{"formula": "glassy Si₀.₆₈Al₀.₁₇Ti₀.₁₅OxNy (N/(N+O) = 0.14)", "xc": "an ML model of a learned potential", "mass density (ρ) [g/cm^3]": 2.55}
{"formula": "glassy Sr₀.₆₁Mg₀.₃₉OxNy (N/(N+O) = 0.29)", "xc": "an ML model of a learned potential", "mass density (ρ) [g/cm^3]": 3.93}